# Approximate values from a learned model for materials that may not exist (not first-principles results)

Crystal	Space group	System	Method	Remark	Result
GaN covered by amorphous Zr0.6Si0.4O1.22N0.52	-	-	ML-r²SCAN with hybrid band edges	a learned potential made the glass; this method failed a lab check	electron barrier 1.43 eV
TiTa2S6	C2/m	-	ML-DFT (PBEsol)	-	phonon-limited resistivity at 300 K 85 μΩ cm
non-crystalline Ge–Si–Te–S (28 at.% Ge, 7 at.% Si, 46 at.% Te and 19 at.% S)	-	-	ML-r²SCAN+D3	a learned potential made the glass	formation energy -0.08 eV/atom
monoclinic Hf2 Te4 V1	Cm	-	ML-DFT (r2SCAN)	-	shear modulus 34.4 GPa
junction between GaAs and Al0.8125Ga0.1875As0.125P0.875, coherently strained to (001)-oriented Al0.5625Ga0.4375P	-	-	ML-HSE06+SOC	this method failed a lab check	electron barrier from the first layer into the second -0.41 eV
orthorhombic Co3 Ga4 Pd1	Pmmm	-	ML-DFT (r2SCAN)	-	plasma frequency 4.48 eV
tetragonal Ag1 Ga1 Mg2 S4	I-42m	interstitial Ag (Ag_i) diffusion, ion charge: 1, path: the easiest	ML-r²SCAN on a learned potential's paths	-	migration barrier 0.20 eV
non-crystalline Si-Zr-O-N (cation ratio Si:Zr = 58:42, N/(N+O) = 0.39)	-	-	ML-r²SCAN with HSE06's shift	a learned potential made the glass; this method failed a lab check	estimated Tauc gap 3.77 eV
non-crystalline SiYOx (Si:Y = 55:45)	-	-	ML-hybrid DFT (HSE06)	a learned potential made the glass	estimated gap with tail states 5.74 eV
amorphous Si55Zr23Pd22 oxide	-	-	ML-r²SCAN with HSE06's shift	a learned potential made the glass; this method failed a lab check	estimated Tauc gap 4.21 eV
monoclinic C3 Si1 V6	P21/m	-	ML-r²SCAN, quasi-harmonic to first order	-	mean linear thermal expansion at 300 K by r2SCAN 6.1 10⁻⁶/K
LiHfF5	C2/c	-	ML-hybrid DFT (HSE06)	-	estimated band gap 9.36 eV